Estimates for ideal, clean interfaces

At the surrogate r2SCAN+rVV10 level, Fd-3m MgCu2(100) on P63/mmc NbSe2(0001) shows a work of separation W_sep of 1.55 J/m^2.

At the surrogate r2SCAN+rVV10 level, the Ti5Si3(10-10) (P6_3/mcm)/Re(0001) (P6_3/mmc) interface shows a work of separation W_sep of 5.21 J/m^2.

At the surrogate r2SCAN+rVV10 level, the Cu2MgSiSe4(010) (Pmn2_1)/HgF2(111) (Fm-3m) interface shows a work of separation W_sep of 0.98 J/m^2.

According to surrogate r2SCAN+rVV10, the Ir(100) (Fm-3m)/Rb3AuO(100) (Pm-3m) interface (remark: this method failed a lab check: work of separation) has a work of separation W_sep of 1.41 J/m^2.

At the surrogate r2SCAN+rVV10 level, the LaCuOS(102) (P4/nmm)/RbCl(110) (Fm-3m) interface shows a work of separation W_sep of 0.47 J/m^2.

At the surrogate r2SCAN+rVV10 level, the Pt3Si(110) (C2/m)/PrHg(111) (Pm-3m) interface shows a work of separation W_sep of 3.72 J/m^2.

According to surrogate r2SCAN+rVV10, Fm-3m InTe(111) on P-3m1 Ta2C(0001) has a work of separation W_sep of 2.48 J/m^2.

At the surrogate r2SCAN+rVV10 level, the LaPt2(111) (Fd-3m)/SrCl2(111) (Fm-3m) interface (remark: this method failed a lab check: work of separation) shows a work of separation W_sep of 0.33 J/m^2.

According to surrogate r2SCAN+rVV10, the LiTl(110) (Pm-3m)/GaAs(110) (F-43m) interface (remark: this method failed a lab check: work of separation) has a work of separation W_sep of 0.98 J/m^2.

According to surrogate r2SCAN+rVV10, the LaOF(101) (P4/nmm)/Ca3SnO(110) (Pm-3m) interface has a work of separation W_sep of 0.58 J/m^2.

According to surrogate r2SCAN+rVV10, the CoPt(101) (P4/mmm)/InSb(111)A (F-43m) interface (remark: this method failed a lab check: work of separation) has a work of separation W_sep of 2.18 J/m^2.

According to surrogate r2SCAN+rVV10, the YCuO2(11-22) (P6_3/mmc)/OsP2(101) (Pnnm) interface has a work of separation W_sep of 1.62 J/m^2.